CoCu₁₀Si (0 0 1) [I4/mmm, #139]; ML-DFT-r2SCAN; WF: 4.6 eV
In₂IrNiP₂ [Pmm2, #25]; ML-r2SCAN+rVV10; free-carrier plasma frequency: 4.4 eV
Cd₀.₇₅Hg₀.₂₅Te/Mg₀.₈₁₂₅Cd₀.₁₈₇₅Te heterojunction on CdTe(001); ML-HSE06 with spin–orbit coupling (remark: this method failed a lab check); barrier height for holes going from Hg₀.₂₅Cd₀.₇₅Te to Cd₀.₁₈₇₅Mg₀.₈₁₂₅Te: 0.7 eV
CdLa₁₀PbS₂₀Y₂ [P2₁, #4]; ML-DFT-r2SCAN; ΔHf: -2.3 eV per atom
AgGe₄Sr₂Zn₃ (1 1 4) [P-4m2, #115]; ML-BEEF-vdW, on RPBE's structures; adsorption energy ΔE_ads of CO calculated with the BEEF-vdW functional: -0.4 eV
palladium/cadmium selenide (10-10) metal-semiconductor junction; ML-DFT-r2SCAN; interfacial energy: 0.5 J/m^2
tantalum hemicarbide/silicon(100) metal-semiconductor junction; ML-r2SCAN with HSE06 band edges (remark: this method failed a lab check); Schottky barrier height for electrons: 0.3 eV
molybdenum disulfide monolayer–a-Al₀.₆Ge₀.₄O₁.₇ interface; ML-r2SCAN with hybrid band edges (remark: a learned potential made the glass; this method failed a lab check); conduction band offset (CBO, Al₀.₆Ge₀.₄O₁.₇ relative to MoS₂): 1.3 eV